crystal, space group, method, absorption of a small sphere in water (400 to 700 nm) [μm²/μm³]
Ga8Cu24Ag7, P63/mmc, ML-r²SCAN, 17.6